ML estimates for real and hypothetical materials (not first-principles results)

Calculations on Na3Ca9TaCo2N10 in P-1 with ML-r2SCAN yield a predicted band-gap energy of 0.9 eV.
With ML-HSE06, we obtain for YMn3Co2 in Cmmm a predicted band-gap energy of 0.0 eV.
Calculations on Hf7O13(MoO3) in P1 with ML-r2SCAN yield a ΔHf of -3.6 eV atom⁻¹.
Calculations on Ni7Ga2O10 in P21/m with ML-r2SCAN+rVV10 yield a predicted band-gap energy of 2.0 eV.
Calculations on F solute in Ta at 650 K with ML-r2SCAN yield a free energy change per solute atom on segregation from the bulk to grain boundaries of -1.4 eV.
With ML-HSE06, we obtain for Pb2CdUO6 in P21/c a high-frequency dielectric constant of 5.2.
With ML-r2SCAN, we obtain for the (001) facet of Zr5Pt4 in I4/mmm a work function Φ of 4.3 eV.
With ML-r2SCAN, we obtain for RbInSi7P2 in P21/m (temperature: 300) a r2SCAN-BTE orientationally averaged lattice thermal conductivity at room temperature in the isotopically pure limit of 8 W m-1 K-1.
Calculations on CuZnAl in F-43m with ML-r2SCAN yield a modulus of elasticity in shear of 35 GPa.
With ML-r2SCAN+rVV10, we obtain for bilayer VGeSe3 (remark: this method failed a lab check) a separation energy per unit area of 0.29 J/m^2.
With ML-r2SCAN+rVV10 with HSE06 band edges, we obtain for YN(100) covered by K(100) (remark: this method failed a lab check) an n-type Schottky barrier height of -0.3 eV.
Calculations on ML TiS3/PtTe2 with ML-r2SCAN+rVV10 with HSE06 band edges (remark: this method failed a lab check) yield an n-type Schottky barrier height of 0.3 eV.